Estimated by a model fitted to DFT

Q: What does ML-predicted r²SCAN+rVV10 give for ZrCl2(0001) covered by KTbS2(0001)?
A: The work of separation is 0.15 J m-2.

Task: estimate the ML-predicted r²SCAN+rVV10 result for PdHg(111) covered by Ba3SnO(100).
Answer: work of separation 2.12 J m-2

Q: What does ML-predicted r²SCAN+rVV10 give for Ba2PdF6(100) covered by RbCaF3(100)?
A: The work of separation is 0.89 J m-2.

Task: estimate the ML-predicted r²SCAN+rVV10 result for bcc W(110) covered by Nb5Se4(110).
Answer: work of separation 2.51 J m-2

Q: What does ML-predicted r²SCAN+rVV10 give for PrMg2(111) covered by PtSb(10-10)?
A: The work of separation is 2.4 J m-2.

Q: What does ML-predicted r²SCAN+rVV10 give for MgBr2(0001) covered by Zr(0001) (remark: this method failed a lab check: work of separation)?
A: The work of separation is 0.39 J m-2.

Q: What does ML-predicted r²SCAN+rVV10 give for P63/m Ti3Se4(10-10) on F-43m AlSb(110) (remark: this method failed a lab check: work of separation)?
A: The work of separation is 0.8 J m-2.

Task: estimate the ML-predicted r²SCAN+rVV10 result for Na2S(110) covered by CuS(0001) (remark: this method failed a lab check: work of separation).
Answer: work of separation 0.79 J m-2

Task: estimate the ML-predicted r²SCAN+rVV10 result for PtIn2(111) covered by Ru7B3(0001).
Answer: work of separation 2.75 J m-2

Q: What does ML-predicted r²SCAN+rVV10 give for WSi2(001) covered by PtAl(100)?
A: The work of separation is 2.88 J m-2.

Task: estimate the ML-predicted r²SCAN+rVV10 result for Ti2AlC(0001) covered by Ti(10-11).
Answer: work of separation 4.2 J m-2

Task: estimate the ML-predicted r²SCAN+rVV10 result for Si3Ge(112) [diamond structure (110)] covered by La2Zr2O7(110).
Answer: work of separation 1.26 J m-2

Task: estimate the ML-predicted r²SCAN+rVV10 result for LaYO3(100) covered by TiO2(100) (P42/mnm).
Answer: work of separation 1.34 J m-2

Q: What does ML-predicted r²SCAN+rVV10 give for SnO(001) covered by La2TiO5(001)?
A: The work of separation is 0.46 J m-2.

Q: What does ML-predicted r²SCAN+rVV10 give for ZnAs(010) covered by YH2(111) (remark: this method failed a lab check: work of separation)?
A: The work of separation is 1.3 J m-2.

Q: What does ML-predicted r²SCAN+rVV10 give for MgCl2(0001) covered by FeRh(111) (remark: this method failed a lab check: work of separation)?
A: The work of separation is 0.46 J m-2.

Q: What does ML-predicted r²SCAN+rVV10 give for Dy(0001) covered by PdCoO2(0001)?
A: The work of separation is 5.92 J m-2.

Q: What does ML-predicted r²SCAN+rVV10 give for CuZn(110) on Ti-ended Ti2AlN(0001) (211 MAX structure) (remark: this method has passed no lab check, and failed one on pairs that react)?
A: The work of separation is 4.18 J m-2.

Task: estimate the ML-predicted r²SCAN+rVV10 result for LaYO3(001) covered by BaSnO3(100).
Answer: work of separation 1.88 J m-2

Q: What does ML-predicted r²SCAN+rVV10 give for NiTe2(0001) covered by VIr3(110)?
A: The work of separation is 2.57 J m-2.

Task: estimate the ML-predicted r²SCAN+rVV10 result for triclinic HfZrO4(110) [baddeleyite (110)] covered by TaNi2(001) (remark: this method failed a lab check: work of separation).
Answer: work of separation 1.62 J m-2

Task: estimate the ML-predicted r²SCAN+rVV10 result for TiAl(001) covered by CuAl2(211).
Answer: work of separation 4.29 J m-2

Q: What does ML-predicted r²SCAN+rVV10 give for Sr2NBr(0001) covered by Tb2O2Te(101)?
A: The work of separation is 0.38 J m-2.

Task: estimate the ML-predicted r²SCAN+rVV10 result for SrHg(110) covered by Pt2Ge(10-10).
Answer: work of separation 2.52 J m-2

Task: estimate the ML-predicted r²SCAN+rVV10 result for C2/m Nb2Se(100) on P63/mmc MnSb(10-10).
Answer: work of separation 1.42 J m-2

Q: What does ML-predicted r²SCAN+rVV10 give for KMgH3(100) covered by Rb2HgO2(001)?
A: The work of separation is 0.25 J m-2.

Task: estimate the ML-predicted r²SCAN+rVV10 result for Lu2O3(110) covered by HfMo2(110) (remark: this method failed a lab check: work of separation).
Answer: work of separation 2.3 J m-2

Q: What does ML-predicted r²SCAN+rVV10 give for I4/mmm TiAl3(001) on P63/mmc Be(10-11)?
A: The work of separation is 3.32 J m-2.

Task: estimate the ML-predicted r²SCAN+rVV10 result for ZnTiO3(0001) covered by HfRu(111) (remark: this method failed a lab check: work of separation).
Answer: work of separation 2.6 J m-2

Q: What does ML-predicted r²SCAN+rVV10 give for Pd(001) on Mo2N(001) (anti-anatase structure) (remark: this method has passed no lab check, and failed one on pairs that react)?
A: The work of separation is 3.73 J m-2.

Task: estimate the ML-predicted r²SCAN+rVV10 result for La3TaO7(110) covered by TlBiTe2(0001).
Answer: work of separation 0.84 J m-2

Task: estimate the ML-predicted r²SCAN+rVV10 result for Nd(0001) covered by Ta5B6(010).
Answer: work of separation 3.66 J m-2